Estimated by a model fitted to DFT

{"formula": "Cd(0001) on Pd2Si(11−21) (Fe2P structure)", "xc": "ML-r²SCAN+rVV10", "remark": "this method has passed no lab check, and failed one on pairs that react", "work of separation [J/m²]": 1.78}
{"formula": "cubic Mo3Ga(111)/body-centered cubic Nb(100) interface", "xc": "ML-r²SCAN+rVV10", "work of separation [J/m²]": 4.77}
{"formula": "monoclinic Gd3BiO3(001)/B1 MgO(100) interface", "xc": "ML-r²SCAN+rVV10", "work of separation [J/m²]": 0.59}
{"formula": "Pm-3m ErMg(100) on I-42d AgAlTe2(110)", "xc": "ML-r²SCAN+rVV10", "remark": "this method failed a lab check: work of separation", "work of separation [J/m²]": 2.13}
{"formula": "CaF2-type NiSi2(111)/rhombohedral RbSmS2(10-14) interface", "xc": "ML-r²SCAN+rVV10", "remark": "this method failed a lab check: work of separation", "work of separation [J/m²]": 0.68}
{"formula": "monoclinic Pt3Si(10-1)/cubic AlP(100) interface", "xc": "ML-r²SCAN+rVV10", "remark": "this method failed a lab check: work of separation", "work of separation [J/m²]": 2.23}
{"formula": "ilmenite-type CaSnO3(0001)/cubic CdTe(111)B interface", "xc": "ML-r²SCAN+rVV10", "work of separation [J/m²]": 0.75}
{"formula": "hexagonal AuSn(10-11)/orthorhombic Te2SO7(010) interface", "xc": "ML-r²SCAN+rVV10", "remark": "this method failed a lab check: work of separation", "work of separation [J/m²]": 0.23}
{"formula": "cubic Li2Se(111)/rhombohedral KErTe2(11-20) interface", "xc": "ML-r²SCAN+rVV10", "work of separation [J/m²]": 0.39}
{"formula": "CsCl-type TbMg(111)/trigonal Hf2N2S(0001) interface", "xc": "ML-r²SCAN+rVV10", "remark": "this method failed a lab check: work of separation", "work of separation [J/m²]": 1.92}
{"formula": "NaCl-type PaN(100)/rhombohedral MgCN2(01-12) interface", "xc": "ML-r²SCAN+rVV10", "remark": "this method failed a lab check: work of separation", "work of separation [J/m²]": 0.93}
{"formula": "Mo(110)/OsO2(110)", "xc": "ML-r²SCAN+rVV10", "remark": "this method has passed no lab check, and failed one on pairs that react", "work of separation [J/m²]": 3.95}
{"formula": "cubic LaTe(100)/cubic NaCl(100) interface", "xc": "ML-r²SCAN+rVV10", "remark": "this method failed a lab check: work of separation", "work of separation [J/m²]": 0.24}
{"formula": "B2 PrCd(100)/β-ThCl4(001) interface", "xc": "ML-r²SCAN+rVV10", "remark": "this method failed a lab check: work of separation", "work of separation [J/m²]": 1.23}
{"formula": "tetragonal Hf2Ge(112)/cubic Fe(110) interface", "xc": "ML-r²SCAN+rVV10", "work of separation [J/m²]": 3.8}
{"formula": "tetragonal Zr3Te(110)/rhombohedral LiPb(11-20) interface", "xc": "ML-r²SCAN+rVV10", "work of separation [J/m²]": 2.23}
{"formula": "I4/mmm Ba2ZrS4(001) on Fd-3m ZnAl2S4(100)", "xc": "ML-r²SCAN+rVV10", "work of separation [J/m²]": 0.64}
{"formula": "I-42d CuGaSe2(110) on R-3 TiNb3O6(10-11)", "xc": "ML-r²SCAN+rVV10", "work of separation [J/m²]": 0.96}
{"formula": "P63/mmc Hf(0001) on Fd-3m YPt2(100)", "xc": "ML-r²SCAN+rVV10", "work of separation [J/m²]": 4.07}
{"formula": "hexagonal Ti3Se4(10-10)/rhombohedral BaTiF6(01-12) interface", "xc": "ML-r²SCAN+rVV10", "remark": "this method failed a lab check: work of separation", "work of separation [J/m²]": 0.91}
{"formula": "tetragonal Mo2N(101)/cuprite Cu2O(110) interface", "xc": "ML-r²SCAN+rVV10", "remark": "this method failed a lab check: work of separation", "work of separation [J/m²]": 3.68}
{"formula": "hexagonal CdSe(10-10)/cubic RbI(100) interface", "xc": "ML-r²SCAN+rVV10", "work of separation [J/m²]": 0.26}
{"formula": "Tl(0001)/PbO(001)", "xc": "ML-r²SCAN+rVV10", "remark": "this method failed a lab check: a work of adhesion's change between two substrates", "work of separation [J/m²]": 0.39}
{"formula": "tetragonal Y2Ge2O7(001)/cubic PbTe(100) interface", "xc": "ML-r²SCAN+rVV10", "work of separation [J/m²]": 0.74}
{"formula": "CoAl(110) on CaCO3(10−14) (calcite structure)", "xc": "ML-r²SCAN+rVV10", "remark": "this method failed a lab check: a work of adhesion's change between two substrates", "work of separation [J/m²]": 0.65}
{"formula": "cubic Mo3Ge(100)/cubic Laves phase MgCu2(100) interface", "xc": "ML-r²SCAN+rVV10", "work of separation [J/m²]": 3.66}
{"formula": "hexagonal Pt2Ge(10-10)/body-centered cubic V(110) interface", "xc": "ML-r²SCAN+rVV10", "work of separation [J/m²]": 5.03}
{"formula": "hexagonal MoP(10-10)/hexagonal SrAgP(10-12) interface", "xc": "ML-r²SCAN+rVV10", "remark": "this method failed a lab check: work of separation", "work of separation [J/m²]": 1.58}
{"formula": "B2 PrHg(111)/cubic LaNi2(111) interface", "xc": "ML-r²SCAN+rVV10", "work of separation [J/m²]": 2.65}
{"formula": "tetragonal Ba2Nb5O9(001)/cubic BaSnO3(110) interface", "xc": "ML-r²SCAN+rVV10", "remark": "this method failed a lab check: work of separation", "work of separation [J/m²]": 2.04}
{"formula": "body-centered cubic W(111)/body-centered cubic Ta(100) interface", "xc": "ML-r²SCAN+rVV10", "work of separation [J/m²]": 5.38}
{"formula": "Re(0001)/graphite-structured C(0001)", "xc": "ML-r²SCAN+rVV10", "remark": "this method failed its lab check", "work of separation [J/m²]": 0.71}